Approximate values from a learned model for known or invented materials (not calculations):

With ML-r2SCAN+rVV10, we obtain for rhombohedral DyRbS2 (#166) a hole mass of 0.88 m_e.
Calculations on In0.3125Al0.6875As/Hg0.1875Zn0.8125S0.5Se0.5 on GaAs(001) with ML-HSE06 + SOC (remark: this method failed a lab check) yield an electron barrier from the first layer into the second of -0.53 eV.
With an ML model of a learned potential, we obtain for amorphous Ge12As5S83 a density of 2.25 g/cm³.
Calculations on the (0001) surface of ZnS (P63/mmc) with ML-r2SCAN+rVV10 yield an ionization energy of 6.04 eV.
Calculations on amorphous Si21Sb13Ge5Se52Te9 with an ML model of a learned potential yield a density of 3.96 g/cm³.
Calculations on tetragonal Pb2ZrTiO6(110) [perovskite (100)] on top of tetragonal ZnSnAs2(110) with ML-r2SCAN+rVV10 with HSE06 band edges yield a valence offset (film less substrate) of -1.82 eV.
With ML-r2SCAN, we obtain for TaCo2B2Ru2 (I4/mmm) a mean linear thermal expansion at 300 K of 7.0 ppm/K.
With ML-r2SCAN+rVV10, we obtain for triclinic C12H32As2O20V4Sn6 (#2) an electron effective mass of 16.1 electron masses.
With ML-r2SCAN+rVV10, we obtain for Sn(100) on Si-ended W5Si3(110) (W5Si3 structure) (remark: this method failed a lab check) a work of separation of 1.44 J/m².
With ML-r2SCAN, we obtain for rhombohedral TiFeN2 (#166) a bulk modulus of 252 GPa.
With ML-r2SCAN, we obtain for monoclinic Tl2CaH4Cl8 (#15) a formation energy of -1.20 eV per atom.
Calculations on KVO3·H2O (Pna21) with ML-r2SCAN+U yield a bulk modulus of 27.5 GPa.
With ML-r2SCAN, we obtain for Ba0.52Hf0.34Ti0.14O1.48 glass (remark: a learned potential made the glass) a static dielectric constant of 15.0.
Calculations on the HfSiO4(100) (zircon structure)–Pd(111) interface with ML-r2SCAN+rVV10 with HSE06 band edges yield an electron barrier of 3.30 eV.
Calculations on trigonal Ga2Mn2S5 (#164) with ML-r2SCAN+rVV10 and PBEsol+U yield a static dielectric constant of 12.2.
With ML-r2SCAN, we obtain for amorphous Si81Cu16Ti3 oxide (remark: a learned potential made the glass) a static dielectric constant of 4.58.